Surrogate-model predictions

* β-Ga2O3 (C2/m), Cl_O substitution next to a Li atom occupying a Ga site: surrogate HSE06 (remark: shallow levels aren't counted) transition level above valence band (+2/+1) 0.63 eV
* beta-Si3N4 (P63/m), single Zr atom replacing Si with Hf at a site normally held by Si as its nearest neighbour: ML-HSE06 (remark: shallow levels aren't counted) ε(-1/-2) above the valence band maximum 4.74 eV